About these data: all values are estimated by a machine-learned model of the named method and are neither calculated nor measured. Some random noise has been added.

Note on a defect pair in GaAs (F-43m) with a single B interstitial next to an extra Cl atom between lattice sites: neutral binding energy (referenced to the two isolated neutral defects, positive if pairing is favoured) with ML-estimated HSE06 is 1.6 eV.
For reference, the ML-estimated HSE06 neutral-state binding energy for the nearest-neighbour pair of a single F interstitial and Mg substituting for Mo in MoS2 (P63/mmc) is 1.0 eV.
The ML-estimated HSE06 data give the pairing energy (isolated neutral defects minus neutral pair, positive if bound) for the Zr interstitial immediately neighbouring an extra Cl atom between lattice sites in bixbyite Sc2O3 as 4.90 eV.
As for bulk 2H-WS2 with substitutional Hf on the W site sitting right next to the Cl interstitial, the binding energy (separated minus paired, all defects neutral) with ML-estimated HSE06 comes out at about 0.58 eV.
